ML-HSE predicts that Sb(Ge) in LaAlGe2O7 (space group P2_1/c, No. 14) (remark: further charges may be stable) has a trap level E_t − E_v (+/0) of 3.6 eV.
ML-r²SCAN gives a (011)-oriented surface of Ti2Ge3 (space group Immm, No. 71) a r2SCAN-calculated hydrogen adsorption energy ΔE_H of -0.1 eV.
ML-r²SCAN predicts that CaTiO3 (space group R3c, No. 161) has a K_0 of 161 GPa.
ML-r2SCAN+rVV10 predicts that ZrIn15Bi8P8 (space group C2) has an estimated energy band gap of 0.0 eV.
ML-r²SCAN gives Sr3MoTe5 (space group I4/mcm) a shear modulus G of 15 GPa.
ML-r²SCAN predicts that Sr3Cr6B6C4 (space group Pma2, No. 28) has a shear modulus G of 92 GPa.
ML-r2SCAN+rVV10 gives non-crystalline MgO–SiO2–ZrO2 (44 mol% MgO, 36 mol% SiO2, 20 mol% ZrO2) (remark: a learned potential made the glass) an elastic modulus of 108 GPa.
ML-r²SCAN gives a Ba3Hf electrode on amorphous ZrO2, interfacial oxygen 2 nm⁻² (remark: a learned potential made the glass; this method failed a lab check) an EWF of 3.5 eV.
ML-r2SCAN with HSE06 band edges gives RuAl on Si(110) (remark: this method failed a lab check) a barrier height Φ_Bn of 0.6 eV.
ML-r2SCAN+rVV10 predicts that the tetragonal PbTiO3 (100)/Sr3As4 (110) interface (remark: this method failed a lab check) has a W_sep of 1.0 J/m^2.
ML-r²SCAN predicts that amorphous Ni62Al36W2 oxide (remark: a learned potential made the glass) has a static dielectric constant ε_0 of 11.
ML-r²SCAN gives a (0001)-oriented surface of Zr3In2C2Bi2 (space group R-3m, No. 166) a vacuum work function of 4.1 eV.
ML-r²SCAN predicts that a (100)-oriented surface of ZnMgS2 (space group Pmc2_1, No. 26) has an ionisation energy of 6.6 eV.
ML-r2SCAN with HSE06's shift predicts that non-crystalline Ga18Ge61S21 (at.%) (remark: a learned potential made the glass; this method failed a lab check) has an estimated Tauc optical gap of 0.7 eV.
ML-HSE gives BaMgMnNiCl6F2 (space group P-1) an ε_∞ of 3.0.
ML-r2SCAN+rVV10 gives CsK2MnI5 (space group I4/mcm, No. 140) a ΔH_f of -1.5 eV/atom.
ML-r²SCAN gives Al alloyed with Pd (T = 600 K) a grain-boundary segregation free energy ΔG_seg of -0.4 eV.
ML-r2SCAN+rVV10 with HSE06 band edges gives Te on Ga's site in NaGaTe2 (space group I-42d) (in the growth that favours it most) (remark: further charges may be stable) a defect formation energy with E_F halfway between the VBM and CBM of 1.4 eV.
ML-r2SCAN with hybrid band edges predicts that 1L-WSe2 covered by amorphous B0.7Mg0.3O1.35 (remark: a learned potential made the glass; this method failed a lab check) has an electron barrier height of 2.5 eV.
ML-HSE06 + SOC predicts that the GaSb/In0.5625Ga0.4375As0.375Sb0.625 heterojunction (substrate: In0.0625Ga0.9375Sb(001)) (remark: this method failed a lab check) has a valence band step from the second layer to the first layer of 0.1 eV.
ML-r²SCAN gives Y5HfMn2Ni2 (space group P-3, No. 147) an ω_p of 1.7 eV.
ML-r²SCAN gives a film of Ag3Sb on c-BN (110) an energy per unit interface area of 3.6 J/m^2.
ML-r2SCAN with HSE06 band edges predicts that Cl(O) in Rb4Au2O (space group I4/mmm, No. 139) (remark: further charges may be stable) has a trap level E_t − E_v (0/-) of 1.5 eV.
ML-r2SCAN+rVV10 gives the BaO2H2 (10-1)/PbS (100) interface (remark: this method failed a lab check) a W_sep of 0.6 J/m^2.